- ordered Mg0.4Cd0.2Zn0.4Se [I41/amd]: ML-r2SCAN ε_∞ (r2SCAN) 5.64
- Ba6Sb3F2Cl [P-3m1]: ML-r2SCAN+rVV10 effective hole mass 1.04 mₑ
- Li8Zn7S11 [Cmmm], at a temperature of 300 K: ML-r2SCAN+rVV10 κ_L (isotopically pure) 3.9 W/mK
- NaHgAsO4 [Cmcm], O vacancy: ML-HSE06 (remark: further charges may be stable) transition level ε(+/0) measured from the VBM 1.27 eV
- monolayer PbI2 on PdTe2: ML-r2SCAN+rVV10 ideal work of separation (unrelaxed) 0.20 J m⁻²
- calcium zirconate (CaZrO3) [R3c], Ca vacancy hopping, ion charge: 2, path: the easiest: ML-r2SCAN on a learned potential's paths E_m 2.51 eV
- Na2CeBr6 [P-31m]: ML-HSE06 estimated band gap 2.56 eV
- KCe(SO4)2·H2O [P21/c]: ML-r2SCAN effective hole mass 48 mₑ